Estimates, from a fitted model

Columns: ML-estimated band gap [eV]; ML-estimated thermal conductivity λ [W/(m K)]; ML-estimated high-frequency dielectric constant
ZnGa$_{2}$S$_{2.32}$O$_{1.68}$, 3.58 4.33 4.41
Cu6NbTaO8, 1.84 1.35 6.1
Sr0.7Mg0.3Ga2O4, 4.76 3.19 3.13
Li$_{0.78}$In$_{0.42}$Ga$_{0.58}$Se$_{2}$ (I-42d), 2.71 2.64 5.4
Ba$_{0.2}$Ca$_{0.8}$Al$_{2}$Ge$_{2}$O$_{8}$ (P-3), 5.76 2.70 2.63
SrTa3.76Nb0.24O11, 4.28 2.59 4.44
In$_{4}$Br$_{6.98}$Cl$_{0.02}$, 2.85 0.63 4.39
Al$_{0.89}$Cd$_{0.2}$Te$_{0.11}$As$_{0.8}$, 1.99 4.89 8.3
GaP$_{0.9997}$C$_{0.0003}$, 2.26 87 9.2
NdY$_{3}$(FeO$_{3}$)$_{4}$, 2.02 4.01 5.2
CsSi$_{5}$BS$_{12}$, 3.78 1.26 4.19
Cs$_{8}$Sr$_{3}$Hg$_{2}$Cl$_{18}$, 4.67 0.428 2.64
Sb$_{1.98}$Ni$_{0.02}$S$_{3}$, 1.67 1.18 12.3
TbPO, 0.96 3.67 8.7
NaHoBr$_{4}$, 5.03 0.78 3.06
Ba$_{3}$Cs$_{2}$Te$_{4}$ (Ibam), 3.12 0.75 4.66